# Surrogate-model predictions

| formula | functional | remark | modulus of elasticity in tension [GPa] |
|---|---|---|---|
| non-crystalline Ge37Sb2Te50Se11 | ML-r²SCAN+rVV10 | a learned potential made the glass | 23.5 |
| a-Fe73B17Si10 | ML-r²SCAN | a learned potential made the glass; the modulus is about 15% above a fully relaxed glass's | 174 |
| non-crystalline 32MgO–31TiO2–23SiO2–14HfO2 (mol%) | ML-r²SCAN+rVV10 | a learned potential made the glass | 113 |
| amorphous H38B21N25C16 at 1.959 g/cm³ | ML-r²SCAN+rVV10 | a learned potential made the glass | 131 |
| non-crystalline 51GeO2–49WO3 (mol%) | ML-r²SCAN+rVV10 | a learned potential made the glass | 38.3 |
| amorphous Ni87Zr13 oxide | ML-r²SCAN+rVV10 | a learned potential made the glass | 111 |
| melt-quenched amorphous W0.73Lu0.27O1.04N1.04 | ML-r²SCAN+rVV10 | a learned potential made the glass | 104 |
| amorphous Ba49Al47Hf4 oxynitride with 50% N | ML-r²SCAN+rVV10 | a learned potential made the glass | 65 |
| non-crystalline 76SiO2–17Ga2O3–7SrO (mol%) | ML-r²SCAN+rVV10 | a learned potential made the glass | 64 |
| amorphous Ge36Hf33S31 | ML-r²SCAN+rVV10 | a learned potential made the glass | 84 |
| amorphous Ge48Hf32La20 oxide | ML-r²SCAN+rVV10 | a learned potential made the glass | 90 |
| non-crystalline Sb19As30Te51 | ML-r²SCAN+rVV10 | a learned potential made the glass | 21.1 |
| non-crystalline 32.1Ta2O5–41.4SiO2–10.7In2O3–15.7MgO (mol%) | ML-r²SCAN+rVV10 | a learned potential made the glass | 86 |
| amorphous N76Sc24 oxide | ML-r²SCAN+rVV10 | a learned potential made the glass | 44.9 |
| non-crystalline Al0.9La0.1O0.704N0.531 | ML-r²SCAN+rVV10 | a learned potential made the glass | 169 |
| non-crystalline Al36Te42As22 | ML-r²SCAN+rVV10 | a learned potential made the glass | 34.2 |
| a-Mg55W31Ni14 | ML-r²SCAN | a learned potential made the glass; the modulus is about 15% above a fully relaxed glass's | 77 |
| a-Co85Ni8B7 | ML-r²SCAN | a learned potential made the glass; the modulus is about 15% above a fully relaxed glass's | 154 |
| non-crystalline Si18Se71S11 | ML-r²SCAN+rVV10 | a learned potential made the glass | 11.2 |
| non-crystalline Si0.66Al0.27Y0.07O0.953N0.584 | ML-r²SCAN+rVV10 | a learned potential made the glass | 148 |
| amorphous Ta74Cr13Ti13 | ML-r²SCAN | a learned potential made the glass; the modulus is about 15% above a fully relaxed glass's | 125 |
| amorphous Fe79Ta14Ba7 oxide | ML-r²SCAN+rVV10 | a learned potential made the glass | 90 |
| non-crystalline Si0.77B0.16Sn0.07O1.568N0.234 | ML-r²SCAN+rVV10 | a learned potential made the glass | 72 |
| amorphous La31Si28Ti21Al20 oxide | ML-r²SCAN+rVV10 | a learned potential made the glass | 88 |